Estimated by a model fitted to DFT

{"compound": "cubic TaN(100) deposited on cubic Mo₃Ge(100)", "method": "surrogate r²SCAN+rVV10", "work of separation (WoS) [J m⁻²]": 3.38}
{"compound": "R-3m PdCoO2(01-12) on P63/mmc Ta4AlC3(0001)", "method": "surrogate r²SCAN+rVV10", "work of separation (WoS) [J m⁻²]": 3.87}
{"compound": "P63/mmc La(0001) on P63/m Nb3S4(10-10)", "method": "surrogate r²SCAN+rVV10", "work of separation (WoS) [J m⁻²]": 2.15}
{"compound": "C15 NdPt₂(110) deposited on cubic LaPt₂(110)", "method": "surrogate r²SCAN+rVV10", "work of separation (WoS) [J m⁻²]": 3.54}